# Predictions of a model fitted to DFT for materials that may not exist (not first-principles results)

ML-r²SCAN run on Co6TaZn5 (Cmmm, #65) finished: Debye-averaged speed of sound = 3.1 km s⁻¹
ML-r²SCAN run on Ti2Cd3PtO9 (R3) finished: Debye-averaged speed of sound = 3.4 km s⁻¹
ML-r²SCAN run on AlCd2Cu3 (P4132, #213) finished: Debye-averaged speed of sound = 2.8 km s⁻¹
ML-r²SCAN run on BaRh2Zn2 (C2/m, #12) finished: Debye-averaged speed of sound = 2.1 km s⁻¹
ML-r²SCAN run on Ba4O10PrSm3 (P21/c, #14) finished: Debye-averaged speed of sound = 2.9 km s⁻¹
ML-r2SCAN+rVV10 run on MnNi2SnO (Imma) finished: Debye-averaged speed of sound = 2.7 km s⁻¹
ML-r2SCAN+U run on AsO8SbV2 (P21/c, #14) finished: Debye-averaged speed of sound = 3.9 km s⁻¹
ML-r²SCAN run on GdIr4La8 (R-3m, #166) finished: Debye-averaged speed of sound = 1.5 km s⁻¹
ML-r²SCAN run on Ra8Bi4O17 (Cm) finished: Debye-averaged speed of sound = 2.2 km s⁻¹
ML-r²SCAN run on Au3Pd2Sc3 (P-62m, #189) finished: Debye-averaged speed of sound = 2.2 km s⁻¹
ML-r²SCAN run on Bi4Sb4Sc10SeTe (Immm, #71) finished: Debye-averaged speed of sound = 2.8 km s⁻¹
ML-r²SCAN run on AuGa2Y8 (C2/m, #12) finished: Debye-averaged speed of sound = 2.3 km s⁻¹
ML-r²SCAN run on MoSr2 (Pnma, #62) finished: Debye-averaged speed of sound = 1.9 km s⁻¹
ML-r²SCAN run on AlGaV (P-62m, #189) finished: Debye-averaged speed of sound = 4.1 km s⁻¹
ML-r²SCAN run on Mg4Ir2PtSi (P-6m2) finished: Debye-averaged speed of sound = 3.0 km s⁻¹
ML-r²SCAN run on BaCo2Al9 (P6/mmm) finished: Debye-averaged speed of sound = 4.6 km s⁻¹